monoclinic Rb2Sr3Cl8 (C2/m, monoclinic), at 300 K
functional: ML-r2SCAN+rVV10
four phonon percent of heat carrying phonons scattering: 13.8

trigonal InRhTeO6 (P-31c, trigonal)
functional: ML-r2SCAN shifted to the HSE06 gap
onset of direct absorption at 10 per μm: 3.89 eV